Surrogate-model predictions

## baddeleyite-type HfO₂, Hfᵢ–La_Hf pair
surrogate HSE06 results
remark: shallow levels aren't counted
ε(+2/+3) − E_v: 3.69 eV